Neural-network predictions for possibly hypothetical materials

Task: estimate the ML-hybrid DFT (HSE06) result for a-Ge$_{0.54}$Al$_{0.46}$O$_{1.35}$N$_{0.28}$ (remark: a learned potential made the glass).
Answer: predicted gap with tail states 3.94 eV

Q: What does ML-r2SCAN+U give for triclinic AuTaO$_{4}$ [P-1, triclinic] (remark: without LO-TO splitting)?
A: The highest zone-center phonon frequency is 865 cm-1.

Q: What does ML-hybrid DFT (HSE06) give for trigonal Sr$_{2}$ZrTa$_{2}$CrO$_{12}$ [P3, trigonal]?
A: The electronic permittivity is 3.85.

Task: estimate the ML-r2SCAN+rVV10 result for the (100) surface of CaTl3Te5Pb [C2].
Answer: surface energy 0.35 J/m2

Task: estimate the ML-r2SCAN+rVV10 with HSE06 band edges result for platinum on the barium site in tetragonal Ba$_{8}$Pt$_{3}$S$_{5}$ [P4/mmm, tetragonal] (growth conditions giving the lowest defect formation energy) (remark: further charges may be stable).
Answer: formation energy with Fermi level in mid gap 2.56 eV

Task: estimate the ML-hybrid DFT (HSE06) result for a boron substitutional on tin in tetragonal Ba$_{3}$Sn$_{2}$ [P4$_{3}$2$_{1}$2, tetragonal] (remark: further charges may be stable).
Answer: transition level above valence band (+1/0) 0.31 eV

Task: estimate the ML-r2SCAN with hybrid band edges result for amorphous Y0.7Si0.3O1.65 on GaSb (remark: a learned potential made the glass; this method failed a lab check).
Answer: electron barrier 2.61 eV

Q: What does ML-r2SCAN+rVV10 with HSE06 band edges give for hexagonal NiSb(0001) on rhombohedral Sb$_{2}$TeSe$_{2}$(0001) (remark: this method failed a lab check)?
A: The electron barrier is -0.14 eV.

Q: What does ML-DFT (r2SCAN) give for orthorhombic CaAuGaO$_{4}$ [Pna2$_{1}$, orthorhombic]?
A: The mean lattice thermal conductivity with one isotope of each element at 300 K by the Boltzmann equation in r2SCAN is 6.5 W/(m K).

Task: estimate the ML-DFT (r2SCAN) result for amorphous Si67C33 at 2.329 g/cm³ (remark: a learned potential made the glass).
Answer: static dielectric constant 16.0

Task: estimate the ML-DFT (r2SCAN) result for orthorhombic CrRu$_{2}$Ir [Cmcm, orthorhombic].
Answer: shear modulus 172 GPa

Q: What does ML-r2SCAN+rVV10 give for Pbcn FeAl3Si2(001) on Fm-3m CaF2(111) (remark: this method failed a lab check)?
A: The work of separation is 0.67 J/m².

Task: estimate the ML-r2SCAN+rVV10 result for orthorhombic Co$_{2}$Si(001) on an orthorhombic Ga(100) substrate (remark: this method failed a lab check).
Answer: work of separation 2.95 J/m²

Task: estimate the ML model of a dielectric-dependent hybrid with spin–orbit coupling result for the β-(Al$_{0.375}$Ga$_{0.625}$)$_{2}$O$_{3}$/β-Al$_{0.75}$In$_{0.5}$Ga$_{0.75}$O$_{3}$ heterojunction grown on β-AlGaO$_{3}$(001) (remark: this method failed a lab check).
Answer: hole barrier from the first layer into the second -0.28 eV

Q: What does ML-DFT (r2SCAN) give for monoclinic TaMn$_{7}$Ni$_{8}$As$_{8}$ [Pm, monoclinic]?
A: The predicted band gap is 0.00 eV.

Q: What does ML-r2SCAN+rVV10 give for Ni$_{2}$SbTe$_{2}$ in bilayer form (remark: this method failed a lab check)?
A: The work of separation is 0.423 J/m².

Task: estimate the ML-r2SCAN+rVV10 with HSE06 band edges result for trigonal SrZn$_{2}$P$_{2}$(0001)/tetragonal CuInS$_{2}$(110).
Answer: valence offset (film less substrate) 0.26 eV

Task: estimate the ML-r2SCAN+rVV10 result for La(001) on SiO2(001) (α-cristobalite structure) (remark: this method failed a lab check).
Answer: work of separation 2.72 J/m²

Task: estimate the ML-hybrid DFT (HSE06) result for monoclinic CaHf$_{2}$O$_{5}$ [P2$_{1}$/c, monoclinic].
Answer: predicted band gap 5.82 eV

Task: estimate the ML-DFT (r2SCAN) result for AuRu in contact with HfSiO$_{4}$ (remark: a learned potential made the glass).
Answer: unrelaxed work of separation 0.26 J/m²

Task: estimate the ML-DFT (r2SCAN) result for Cd7GaP16 [P1].
Answer: predicted band gap 0.08 eV

Task: estimate the ML-DFT (r2SCAN) result for crystalline WHf in contact with HfO$_{2}$ (remark: a learned potential made the glass).
Answer: unrelaxed work of separation 3.82 J/m²

Q: What does ML-hybrid DFT (HSE06) give for orthorhombic Li$_{2}$BiAlO$_{4}$ [Pmn2$_{1}$, orthorhombic]?
A: The electronic permittivity is 3.65.

Task: estimate the ML-DFT (r2SCAN) result for tetragonal Mg$_{3}$Mn$_{3}$Si$_{2}$S$_{6}$N$_{4}$(101) [I4$_{1}$/amd, tetragonal] (from the bulk band edges).
Answer: ionization energy 5.13 eV

Q: What does ML-DFT (r2SCAN) give for gallium in platinum at 650 K?
A: The free energy of segregation to grain boundaries is -0.10 eV.

Q: What does an ML model of a dielectric-dependent hybrid with spin–orbit coupling give for KTa0.5Nb0.5O3/BiScO3 on BiAl0.75Lu0.25O3(001) (remark: this method failed a lab check)?
A: The electron barrier from the first layer into the second is 1.23 eV.

Task: estimate the ML-r2SCAN+rVV10 result for tetragonal PrOI(001) on a rhombohedral B$_{6}$O(01-12) substrate (remark: this method failed a lab check).
Answer: work of separation 0.35 J/m²

Task: estimate the ML-DFT (r2SCAN) result for monoclinic CsK$_{3}$Mg$_{2}$Sn$_{2}$ [Pm, monoclinic].
Answer: mean electron effective mass 0.39 m_e

Task: estimate the ML-r2SCAN+rVV10 with HSE06 band edges result for Cu(111) on LiGaO2(010) (β-NaFeO2 structure).
Answer: electron barrier 1.77 eV

Q: What does ML-DFT (r2SCAN) give for monoclinic Zr$_{5}$NS$_{5}$ [C2/m, monoclinic]?
A: The predicted band gap is 0.00 eV.

Task: estimate the ML-DD-RSH-CAM result for a selenium substitutional on antimony in orthorhombic Ba$_{5}$Sb$_{4}$ [Cmce, orthorhombic] (remark: further charges may be stable).
Answer: transition level above valence band (+1/0) 0.42 eV

Q: What does ML-r2SCAN on a learned potential's paths give for migration of the copper interstitial in tetragonal YCu [P4, tetragonal] (path: the easiest)?
A: The migration barrier is 0.28 eV.